ordered Mg0.75Cd0.25Se0.125S0.875 (I4/mmm, tetragonal), In_Cd center, at the allowed chemical potentials that minimize its formation energy by ML-r2SCAN with HSE06 band edges (remark: further charges may be stable) => energy of defect formation with the Fermi level at the gap centre -0.24 eV
film of AgMg (110) on KCl (110) by ML-r2SCAN+rVV10 (remark: this method failed a lab check) => work of separation (WoS) 0.37 J/m2
MnCdFe3Ni3Ge4 (P4/nmm), Cd and Mn on each other's sites, charge: 0 by ML-r2SCAN meta-GGA => antisite pair formation energy (nearby sites) 0.40 eV
ZnS (110) [F-43m]/LiZnP (110) [F-43m] interface by ML-r2SCAN+rVV10 with HSE06 band edges => valence band discontinuity ΔEv (positive if higher in ZnS) -1.38 eV
AlMgB2C2 (Pm, monoclinic) by ML-r2SCAN+rVV10 => ΔHf -0.11 eV per atom
MnSrAsCl (P4/nmm, tetragonal), for T = 300 K by ML-r2SCAN meta-GGA => isotopically pure lattice thermal conductivity 4.5 W m-1 K-1
Zn12Si2AuCl (R-3m, rhombohedral) by ML-r2SCAN meta-GGA => unscreened plasma frequency 5.33 eV
InBi3O6 (R-3, rhombohedral), Mg_In center by ML-HSE06 hybrid DFT (remark: further charges may be stable) => charge-state transition level (0/−) referenced to the VBM 0.30 eV
PdRaO3 (R-3m, rhombohedral) by ML-r2SCAN meta-GGA => static k value 16.7
film of Co (0001) on Sr-terminated SrZrO3 (010) by ML-r2SCAN+rVV10 with HSE06 band edges => n-type barrier height 1.76 eV
Al3GeO6 (R3, rhombohedral) by ML-r2SCAN, with HSE06's ε∞ => static k value 11.0
SnGa3CaP5 (C2221, orthorhombic) by ML-r2SCAN meta-GGA => bulk elastic modulus 69 GPa